Values estimated by a neural network for possibly hypothetical materials (not first-principles results):

[ML-r²SCAN+rVV10] Fdd2 Sr3P4(110) on F-43m CuBr(110) (remark: this method failed a lab check): ideal work of separation (W_sep) = 0.94 J/m2
[ML-r²SCAN+rVV10] β-Ta2N(0001)/hexagonal ZnO(11-20) (remark: this method failed a lab check): ideal work of separation (W_sep) = 3.47 J/m2
[ML-r²SCAN+rVV10] cubic LiBr(100)/rock-salt ThGe(100) (remark: this method failed a lab check): ideal work of separation (W_sep) = 0.46 J/m2
[ML-r²SCAN+rVV10] orthorhombic YGe(010)/tetragonal MnIr(110) (remark: this method failed a lab check): ideal work of separation (W_sep) = 3.22 J/m2
[ML-r²SCAN+rVV10] cubic CdTe(100)/cubic BaSnO3(110) (remark: this method failed a lab check): ideal work of separation (W_sep) = 0.76 J/m2
[ML-r²SCAN+rVV10] wurtzite-derived Mg2PN3(100)/α-GaGeTe(0001) (remark: this method failed a lab check): ideal work of separation (W_sep) = 0.37 J/m2
[ML-r²SCAN+rVV10] monoclinic As2Te3(201)/tetragonal PbTiO3(100) (remark: this method failed a lab check): ideal work of separation (W_sep) = 0.34 J/m2
[ML-r²SCAN+rVV10] tetragonal InGaP2(112) [zincblende (110)]/rhombohedral KYS2(10-14) (remark: this method failed a lab check): ideal work of separation (W_sep) = 0.60 J/m2